Approximate values from a learned model for known or invented materials

crystal & space group & method & mean LO phonon frequency ω$_{LO}$ [meV] \\
\hline
Mg$_2$InSbSe$_6$ & R3 & ML-r²SCAN & 26.4 \\
Mg$_2$Zn$_3$Cd$_2$Pb$_2$O$_{11}$ & P$\bar{1}$ & ML-r²SCAN & 54.7 \\
HgSb$_2$F$_{12}$ & C2 & ML-r2SCAN+rVV10 and r2SCAN & 32.6 \\
Sr2OF2 & P42/nmc & ML-r²SCAN & 49.5 \\
Ba6Sr3Se2F12 & P-1 & ML-r²SCAN & 32.5 \\
magnesium scandium oxide (MgSc$_2$O$_4$) & Cmcm & ML-r²SCAN & 74.7 \\
Ca$_4$SmHoNb$_2$O$_{12}$ & P2$_1$/c & ML-r²SCAN & 69.3 \\
CuMgOF2 & P2/m & ML-r²SCAN & 60.0 \\
rubidium gold niobium selenide (Rb$_2$AuNbSe$_4$) & Fddd & ML-r2SCAN+rVV10 and r2SCAN & 12.2 \\
TaSb$_2$Au$_3$O$_{12}$ & P2$_1$/c & ML-r²SCAN & 61.6 \\
barium aluminum oxide (BaAl$_4$O$_7$) & Pmn2$_1$ & ML-r²SCAN & 39.1 \\
KZn4Sb3O12 & R3 & ML-r²SCAN & 60.9 \\